Surrogate-model predictions

Task: estimate the ML-r2SCAN result for NbSiY (#62) (remark: without LO-TO splitting).
Answer: highest zone-center phonon frequency 334 cm⁻¹

Task: estimate the ML-r2SCAN result for a GaO₁₂Rh₂V₃(100) slab (#98).
Answer: ionization potential 6.57 eV

Q: What does ML-r2SCAN give for DyGaS (P-3m1)?
A: The resistivity at 300 K is 76 μΩ cm.

Task: estimate the ML-r2SCAN with HSE06's shift result for amorphous TaAlON (31.3 at.% Ta, 2.7 at.% Al, 33 at.% O and 33 at.% N) (remark: a learned potential made the glass; this method failed a lab check).
Answer: predicted Tauc gap 3.20 eV

Q: What does ML-PBEsol give for Zr2CoGe2 (P-6m2)?
A: The resistivity at 300 K is 74 μΩ cm.

Q: What does ML-r2SCAN give for a crystalline TiZrN₂ gate on a-Al₂O₃ (remark: a learned potential made the glass; this method failed a lab check)?
A: The effective work function is 3.21 eV.

Task: estimate the ML-r2SCAN+rVV10 result for amorphous SiBYON (25.9 at.% Si, 10.1 at.% B, 4.4 at.% Y, 31.6 at.% O and 28 at.% N) (remark: a learned potential made the glass).
Answer: density 2.88 g/cm³

Task: estimate the ML model of a dielectric-dependent hybrid + spin-orbit coupling result for SrZr₀.₂₅Hf₀.₇₅O₃/BaTiO₃ grown on SrTiO₃(001) (remark: this method failed a lab check).
Answer: hole barrier from the first layer into the second -0.81 eV

Task: estimate the ML model of a dielectric-dependent hybrid + spin-orbit coupling result for β-Al1.5Ga0.5O3/β-Ga2O3 on β-In0.25Ga1.75O3(001) (remark: this method failed a lab check).
Answer: hole barrier from the first layer into the second -0.26 eV

Task: estimate the ML-r2SCAN result for MgIn on Si(111).
Answer: interface energy 0.60 J/m²

Q: What does ML-r2SCAN on a learned potential's paths give for Ni vacancy (v(Ni)) diffusion in MnNi₃ (#221) (path: the easiest)?
A: The migration barrier is 1.25 eV.

Task: estimate the ML-r2SCAN+U result for BBi₂O₁₂P₃ (#176) (remark: without LO-TO splitting).
Answer: highest zone-center phonon frequency 1310 cm⁻¹

Task: estimate the ML-r2SCAN result for Ba₂CsHf₂O₉Ta (#164).
Answer: predicted band gap 3.39 eV

Task: estimate the ML-r2SCAN+rVV10 result for amorphous S-Sn-Zr (18 at.% Sn and 4 at.% Zr, balance S) (remark: a learned potential made the glass).
Answer: density 3.15 g/cm³

Task: estimate the ML-r2SCAN result for CdCu₂Pt₃ (#164).
Answer: formation energy -0.23 eV per atom

Task: estimate the ML-r2SCAN+rVV10 result for Ga₁₂N₄P₇Sb (#8).
Answer: bulk modulus 106 GPa